HfIn gate electrode on a-SiO2 by ML-r²SCAN (remark: a learned potential made the glass; this method failed a lab check) → EWF 4.1 eV
crystalline Sb on amorphous Al2O3 by ML-r²SCAN (remark: a learned potential made the glass; this method failed a lab check) → EWF 4.5 eV
crystalline NbTaC2 gate electrode on a-Al2O3, with 4.5 O/nm² at the interface by ML-r²SCAN (remark: a learned potential made the glass; this method failed a lab check) → EWF 4.1 eV
Mg3W gate electrode on a-ZrO2 by ML-r²SCAN (remark: a learned potential made the glass; this method failed a lab check) → EWF 3.5 eV
Pb3Ti on amorphous ZrO2 with 4.5 O/nm² between them by ML-r²SCAN (remark: a learned potential made the glass; this method failed a lab check) → EWF 4.1 eV
Ru3Au gate electrode on a-Al2O3 by ML-r²SCAN (remark: a learned potential made the glass; this method failed a lab check) → EWF 4.7 eV
AlAg gate electrode on a-HfO2 by ML-r²SCAN (remark: a learned potential made the glass; this method failed a lab check) → EWF 3.5 eV
crystalline MoC gate electrode on a-Al2O3, with 7 O/nm² at the interface by ML-r²SCAN (remark: a learned potential made the glass; this method failed a lab check) → EWF 5.0 eV
crystalline Ta3Ru on amorphous ZrO2 with 7 O/nm² between them by ML-r²SCAN (remark: a learned potential made the glass; this method failed a lab check) → EWF 4.0 eV
crystalline Ti3VN4 on amorphous HfSiO4 by ML-r²SCAN (remark: a learned potential made the glass; this method failed a lab check) → EWF 4.1 eV
GaPb gate electrode on a-ZrO2, with 7 O/nm² at the interface by ML-r²SCAN (remark: a learned potential made the glass; this method failed a lab check) → EWF 4.6 eV
CoNi gate electrode on a-HfSiO4, with 4.5 O/nm² at the interface by ML-r²SCAN (remark: a learned potential made the glass; this method failed a lab check) → EWF 5.4 eV
crystalline Ta3TiN4 gate electrode on a-HfSiO4 by ML-r²SCAN (remark: a learned potential made the glass; this method failed a lab check) → EWF 5.1 eV
crystalline TaAgN2 gate electrode on a-Al2O3, with 2 O/nm² at the interface by ML-r²SCAN (remark: a learned potential made the glass; this method failed a lab check) → EWF 4.6 eV
crystalline V3AlN4 gate electrode on a-SiO2 by ML-r²SCAN (remark: a learned potential made the glass; this method failed a lab check) → EWF 3.7 eV
Zr3Ca gate electrode on a-SiO2 by ML-r²SCAN (remark: a learned potential made the glass; this method failed a lab check) → EWF 3.0 eV
LaRh gate electrode on a-ZrO2, with 7 O/nm² at the interface by ML-r²SCAN (remark: a learned potential made the glass; this method failed a lab check) → EWF 3.8 eV
largely disordered Co3Ir gate electrode on a-Al2O3, with 2 O/nm² at the interface by ML-r²SCAN (remark: a learned potential made the glass; this method failed a lab check) → EWF 5.1 eV
Hf on amorphous HfSiO4 by ML-r²SCAN (remark: a learned potential made the glass; this method failed a lab check) → EWF 3.9 eV
Ni3Ti gate electrode on a-SiO2 by ML-r²SCAN (remark: a learned potential made the glass; this method failed a lab check) → EWF 4.2 eV
crystalline HfNbN2 gate electrode on a-HfO2, with 4.5 O/nm² at the interface by ML-r²SCAN (remark: a learned potential made the glass; this method failed a lab check) → EWF 4.4 eV
crystalline Ni3AlN4 on amorphous HfO2 by ML-r²SCAN (remark: a learned potential made the glass; this method failed a lab check) → EWF 4.2 eV
crystalline HfZn gate electrode on a-HfO2, with 7 O/nm² at the interface by ML-r²SCAN (remark: a learned potential made the glass; this method failed a lab check) → EWF 3.7 eV
largely disordered Cu3Zr gate electrode on a-Al2O3 by ML-r²SCAN (remark: a learned potential made the glass; this method failed a lab check) → EWF 3.8 eV
Sn3Y gate electrode on a-SiO2 by ML-r²SCAN (remark: a learned potential made the glass; this method failed a lab check) → EWF 4.0 eV
Pb3Ti gate electrode on a-HfO2 by ML-r²SCAN (remark: a learned potential made the glass; this method failed a lab check) → EWF 3.8 eV
Al3Lu gate electrode on a-HfO2, with 4.5 O/nm² at the interface by ML-r²SCAN (remark: a learned potential made the glass; this method failed a lab check) → EWF 3.5 eV
Ag3Sr on amorphous HfSiO4 by ML-r²SCAN (remark: a learned potential made the glass; this method failed a lab check) → EWF 3.7 eV
BaCu gate electrode on a-ZrO2 by ML-r²SCAN (remark: a learned potential made the glass; this method failed a lab check) → EWF 3.6 eV
crystalline IrMn gate electrode on a-SiO2 by ML-r²SCAN (remark: a learned potential made the glass; this method failed a lab check) → EWF 4.7 eV
Pb3Tc gate electrode on a-SiO2 by ML-r²SCAN (remark: a learned potential made the glass; this method failed a lab check) → EWF 3.9 eV
crystalline AgCu on amorphous SiO2 by ML-r²SCAN (remark: a learned potential made the glass; this method failed a lab check) → EWF 4.1 eV